Surrogate-model predictions

ML-estimated HSE06 run on Hf0.5Zr0.5O2 in hafnia's polar orthorhombic form, with Hf and Zr in alternate (001) planes, Ge_Zr-La_Hf complex finished: binding energy (positive if they attract) (Ge_Zr(0) + La_Hf(0) → Ge_Zr–La_Hf(0)) = 0.67 eV
estimated HSE06 run on hexagonal La2O3 in P-3m1, C on La's site next to Te on O's site (remark: shallow levels aren't counted) finished: -3/-4 thermodynamic level (from VBM) = 4.45 eV
estimated HSE06 run on bixbyite In2O3, complex of zirconium replacing an indium atom and interstitial manganese (remark: shallow levels aren't counted) finished: +3/+2 charge-state transition energy above the VBM = 1.55 eV
ML-estimated HSE06 run on wurtzite GaN, C replacing N paired with an interstitial vanadium atom finished: binding energy Eb (Fermi level in the middle of the gap, > 0 is attractive) = 1.96 eV